Estimates, from a fitted model

For each compound: ML-estimated band gap [eV]; ML-estimated volume per atom [Å³]; ML-estimated volume modulus [GPa]
Li₂MgSi, 0.96 16.83 41.9
Rb₂Te₂IBr₅, 1.81 37.5 13.1
Ag5As(S2Cl)2 (Amm2), 2.11 21.8 34.8
B₀.₉In₀.₁PS₄, 3.05 22.5 16.3
Ba₄Sb₃ClO₈, 3.20 20.9 41.8
Pb₀.₉₅Sr₀.₀₅Se₂, 0.63 27.1 52
C6Cl4O1.4S0.6 (P21/c), 2.58 17.44 10.4
Eu₀.₇Gd₀.₃BiW₂O₉, 3.55 13.85 99
ZnCuS2, 1.50 18.53 80
Na0.95K0.05InSn2O6 (R-3m), 3.58 12.42 142
Na₂CdGe₁.₉₈Si₀.₀₂Se₆, 2.34 27.1 23.4
NdV₂BO₈, 3.22 12.74 98
Al₀.₅₇₆Mn₀.₀₆₄In₀.₁₃Ga₀.₂₃N, 3.55 11.39 184
ZnCl₀.₁I₁.₉, 4.34 37.0 14.0
In₂NiO₄, 2.60 12.01 178
Ba₃Sn₁.₁₃Bi₁.₈₇Se₈ (Pnma, no. 62), 0.93 30.6 39.0